Surrogate-model predictions

compound & method & remark & result \\
\hline
P63/mmc AuSn(10-10) on P63/mmc Zr(0001) & ML-predicted r²SCAN+rVV10 & - & interface separation energy 2.89 J/m^2 \\
BaHCl(001) [P4/nmm]/Ba$_2$ZrO$_4$(001) [I4/mmm] & ML-predicted r²SCAN+rVV10 & - & interface separation energy 0.45 J/m^2 \\
Os(10-11) [P6$_3$/mmc]/CaAg(001) [Cmcm] & ML-predicted r²SCAN+rVV10 & - & interface separation energy 2.91 J/m^2 \\
Fm-3m Pb(100) on P63/mmc Co(10-11) & ML-predicted r²SCAN+rVV10 & - & interface separation energy 2.2 J/m^2 \\
I4/mmm NbPd3(112) on P42/mnm TaO2(110) & ML-predicted r²SCAN+rVV10 & - & interface separation energy 1.88 J/m^2 \\
Nb$_5$N$_6$(10-10) [P6$_3$/mcm]/ZrMo$_2$(100) [Fd-3m] & ML-predicted r²SCAN+rVV10 & - & interface separation energy 4.66 J/m^2 \\
NaF(100) [Fm-3m]/Na$_2$Se(110) [Fm-3m] & ML-predicted r²SCAN+rVV10 & - & interface separation energy 0.35 J/m^2 \\
Cd(0001) on top of rock salt-type ZrN(110) & ML-predicted r²SCAN+rVV10 & this method has passed no lab check, and failed one on pairs that react & work of interfacial separation per unit area 2.01 J/m^2 \\